Every entry in this file is a machine-learned estimate of what the listed functional would return, not a calculated or measured result. Some random noise has been added.

If ML-r2SCAN is used for RuO2(101) (rutile structure) coated with Pd(001), with 1.2e15 Cl atoms per square centimetre at the boundary (remark: not checked against measurements), the resulting relaxed work of adhesion is 0.8 J/m2.
Based on ML-r2SCAN+rVV10, the relaxed adhesion energy (work per area to split the interface, minimized over which surface keeps the impurity) for a layer of Sb(0001) on a substrate of B-ended ZrB2(0001) (aluminium diboride structure) with Mn at a coverage of 1 ML sandwiched between them (remark: this method has passed no lab check, and failed one on pairs that react) is estimated at 2.3 J/m2.
In this work, the relaxed work of adhesion for the Pd(111)/polar orthorhombic hafnia-type HfO2(210) interface after the addition of 7.9 atoms of N per square nanometre (remark: this method failed a lab check: a work of adhesion's change between two substrates) at the ML-r2SCAN+rVV10 level is about 0.5 J/m².
For the work of adhesion (energy per area to part the interface into relaxed surfaces, leaving the impurity where the energy is lower) for an interface holding 4.0 atoms/nm² of H between CuAu(101) and SiC(10-10) (4H structure) (remark: this method failed its lab check), the ML-r2SCAN+rVV10 value is 1.3 J/m2.
According to ML-r2SCAN, the work of separation (relaxed, with the impurity staying on whichever surface gives the lower energy) for the RuAl(110)/baddeleyite-type ZrO2(111) stack with 0.25 ML of P between the layers (remark: not checked against measurements) equals about 0.09 J/m².
The value we adopt for the ML-r2SCAN+rVV10 work of separation after relaxation of an interface holding 0.60 ML of C between Cu(111) and molybdenum disilicide-type WSi2(001) (remark: this method has passed no lab check, and failed one on pairs that react) is 1.72 J/m².
If you need the work of adhesion (energy per area to part the interface into relaxed surfaces, leaving the impurity where the energy is lower) for the interface between Pt(111) and O-ended PtCoO2(0001) (delafossite structure) containing Al at 4.2 atoms per nm² (remark: this method has passed no lab check, and failed one on pairs that react), ML-r2SCAN+rVV10 gives 3.0 J/m².
Within the ML-r2SCAN approximation, the relaxed work of adhesion for a film of W(110) on Ti5Si3(10-10) (Mn5Si3 structure) with 9.9 O atoms per square nanometre at the interface (remark: not checked against measurements) takes the value 1.7 J/m².
With ML-r2SCAN, the separation energy per unit area (after relaxation, impurity kept on the side that minimizes the energy) for the Ag(001)-on-VC(001) (rock salt structure) interface carrying a sheet density of 2.6e14 S atoms per cm² (remark: not checked against measurements) is about 0.1 J/m2.
Question: For YVO4(100) (zircon structure) coated with Ru(0001), with 9.0 atoms/nm² of F at the boundary (remark: this method failed a lab check: a work of adhesion's change between two substrates), what is the work of separation (relaxed separated slabs minus the joined interface, per unit area, with the impurity on its preferred side) in ML-r2SCAN+rVV10? Answer: about 1.6 J/m².
Our ML-r2SCAN estimate of the relaxed work of separation for RuAl(110) bonded to Sr-ended SrZrO3(101) (orthorhombic perovskite structure) with 4.5e14 F atoms per square centimetre in between (remark: not checked against measurements) is 0.8 J/m2.
The ML-r2SCAN result for the interfacial work of separation (both surfaces relaxed, impurity retained by the one that binds it more strongly) of the CuZn(110)/Mo2C(111) (ζ-Fe2N structure) boundary decorated with F at a coverage of 0.58 ML (remark: not checked against measurements) is about 0.5 J/m².
For the relaxed separation work of W(110)/Ni2Si(210) (Co2Si structure) with H at a dose of 7.3e14 cm^-2 between film and substrate (remark: this method has passed no lab check, and failed one on pairs that react), ML-r2SCAN+rVV10 yields 3.21 J/m².
Turning to Rh(001) on orthorhombic perovskite-type CaTiO3(100) with Cl at 6.1 atoms per nm² between them (remark: this method failed a lab check: a work of adhesion's change between two substrates), the ML-r2SCAN+rVV10 relaxed work of separation (cost per unit area of detaching the film, with the impurity on the more favourable face) amounts to about 0.5 J/m2.
Our ML-r2SCAN estimate of the relaxed work of separation (cost per unit area of detaching the film, with the impurity on the more favourable face) for an overlayer of K(110) on wurtzite-type GaN(10-10) with 1.3e15 atoms/cm² of B at the buried interface (remark: not checked against measurements) is 1.22 J/m².
The ML-r2SCAN data give the relaxed adhesion energy (work per area to split the interface, minimized over which surface keeps the impurity) for Ag(111) on Ta2O5(100) (B-type pentoxide structure) with Cl at 1.9 atoms per nm² between them (remark: not checked against measurements) as 0.3 J/m2.
